Within ML-r2SCAN+rVV10, Sr₃Y₄Te₈ (#12) is found to have a mean interband ε″ (800–2500 nm) of 0.6.

Within ML-r2SCAN, V₆MoRh₂ (#148) is found to have a mean interband ε″ (800–2500 nm) of 71.8.

Within ML-r2SCAN, FePdInAl (#99) is found to have a mean interband ε″ (800–2500 nm) of 29.7.

Within ML-r2SCAN, Ca₆Mg₅Ga (#65) is found to have a mean interband ε″ (800–2500 nm) of 20.7.

La₄ScTe₂Se (#10) was studied in ML-r2SCAN+rVV10, where its mean interband ε″ (800–2500 nm) equals 26.8.

Zr₂In₄CuPt (#123) was studied in ML-r2SCAN, where its mean interband ε″ (800–2500 nm) equals 30.4.

BaMn2SnGe (P4/mmm) was studied in ML-r2SCAN, where its mean interband ε″ (800–2500 nm) equals 19.7.

Within ML-r2SCAN, ordered Sr₀.₅Ca₀.₅Sn (#139) is found to have a mean interband ε″ (800–2500 nm) of 13.3.

Within ML-r2SCAN, La₁₈Te₁₄Pd₃Ru (#9) is found to have a mean interband ε″ (800–2500 nm) of 21.4.

Within ML-r2SCAN, LaMgSi (Pnma) is found to have a mean interband ε″ (800–2500 nm) of 23.4.

AlRh2Zn2 (Cmmm) was studied in ML-r2SCAN, where its mean interband ε″ (800–2500 nm) equals 23.2.

WRh₃Ni₂ (#59) was studied in ML-r2SCAN, where its mean interband ε″ (800–2500 nm) equals 67.5.

Within ML-r2SCAN, BiCuSrS4 (Imma) is found to have a mean interband ε″ (800–2500 nm) of 7.0.

Within ML-r2SCAN, CaZr₂Ir₂Pt₉Pb₃ (#156) is found to have a mean interband ε″ (800–2500 nm) of 42.0.

Within ML-r2SCAN, SrSc₃Si₂Ge₆ (#59) is found to have a mean interband ε″ (800–2500 nm) of 35.7.

ordered Sr₁.₅Ca₁.₅Ge (#63) was studied in ML-r2SCAN, where its mean interband ε″ (800–2500 nm) equals 16.7.

La₄In₁₃BiPd₆ (#123) was studied in ML-r2SCAN, where its mean interband ε″ (800–2500 nm) equals 42.9.

Within ML-r2SCAN, W₃B₄ (#71) is found to have a mean interband ε″ (800–2500 nm) of 61.4.

Within ML-r2SCAN, Au₄Zn₄Rh (#38) is found to have a mean interband ε″ (800–2500 nm) of 44.7.

Within ML-r2SCAN, CaMnSn₂ (#166) is found to have a mean interband ε″ (800–2500 nm) of 23.9.

Ti₄Co₃Cu (#47) was studied in ML-r2SCAN, where its mean interband ε″ (800–2500 nm) equals 25.5.

Within ML-r2SCAN, NiVMo₄ (#12) is found to have a mean interband ε″ (800–2500 nm) of 65.6.

Ga₈CoPd (#68) was studied in ML-r2SCAN, where its mean interband ε″ (800–2500 nm) equals 50.2.

ZrVZn₃SiMo (#38) was studied in ML-r2SCAN, where its mean interband ε″ (800–2500 nm) equals 36.0.